Estimates, from a fitted model

compound | ML-estimated average volume per atom [Å³]
Zr2Ge3H4N2O15 11.84
Sr3Y2B4O12 12.58
K3GaC6N6 (No. 60) 21.2
K5Na2NdF10 17.04
NaSeH4O4N 11.08
Sr2Mn2Se2OF2 18.05
ErNi9Si4 12.22
LiSrBiO3 15.40
CsNdMo0.06Nb1.94O7 15.23
Li2Ta2In3O23 13.75
Na3NbF8 12.80
AgTlSeS 26.2
RbB3H2O5F2 11.71
CdH6SO6 (No. 19) 9.87
LiBiTe2 28.9
AlSb2O2Br0.8I0.2Cl4 25.9
La9As16Br3 25.6
ZrMnBr6 30.8
Ge0.9Si0.1O2 12.76
Li5SmSe3I2 24.4
SnO(BrO3)2 15.35
WNCl3 (No. 2) 24.8
Nd2LuAg3O6 17.18
Na4NH (I41/a) 17.79